Estimates from a network trained on simulations for known or invented materials (not calculations)

formula & space group & theory & Debye temperature [K] \\
\hline
orthorhombic NiPdSi$_{2}$ & Pmc2$_{1}$, no. 26 & ML-DFT-r2SCAN & 463 \\